Estimated by a model fitted to DFT

Formula  Functional  Remark  Interfacial work of separation [J/m^2]
cubic Ge (100) covered by tetragonal Hf2Si (001)  estimated r²SCAN+rVV10  this method failed a lab check: work of separation  3.1
hexagonal Tc (10-11) covered by tetragonal MnPd (101)  estimated r²SCAN+rVV10  -  4
L12 CuAu3 (111) covered by cubic V3Si (100)  estimated r²SCAN+rVV10  -  3.2
Fm-3m ScAs(100) on Fm-3m NaI(110)  estimated r²SCAN+rVV10  this method failed a lab check: work of separation  0.4
Cr (110)/SrSnO3 (001) (orthorhombic perovskite type) interface  estimated r²SCAN+rVV10  this method failed a lab check: a work of adhesion's change between two substrates  3.5
CsCl-type PrCd (100) covered by cubic TbHg (100)  estimated r²SCAN+rVV10  -  2.6
cubic FeNi3 (110) covered by tetragonal BaNb4O6 (100)  estimated r²SCAN+rVV10  -  3.5
tetragonal TiAlN2 (001) [rock salt (100)] covered by cubic HfRu (110)  estimated r²SCAN+rVV10  -  2.6
cubic CsAu (110) covered by fcc Cu (111)  estimated r²SCAN+rVV10  this method failed a lab check: work of separation  1.1
cubic BeSe (110) covered by B2 ErMg (100)  estimated r²SCAN+rVV10  this method failed a lab check: work of separation  1.5
orthorhombic Cu2GeTe3 (101) covered by fcc Ag (111)  estimated r²SCAN+rVV10  -  1.2
P63/mmc V2AlC(0001) on C2/m Pt3Si(10-1)  estimated r²SCAN+rVV10  -  4.7
Au (111)/BaF2 (111) (fluorite type) interface  estimated r²SCAN+rVV10  this method failed a lab check: a work of adhesion's change between two substrates  0.5
P4/mmm FeNi(101) on Im-3m Ir3Ge7(110)  estimated r²SCAN+rVV10  -  3.2
hexagonal Be (0001) covered by hexagonal ScTe (10-10)  estimated r²SCAN+rVV10  -  0.9
cubic BaS (100) covered by cubic HoTe (100)  estimated r²SCAN+rVV10  this method failed a lab check: work of separation  0.8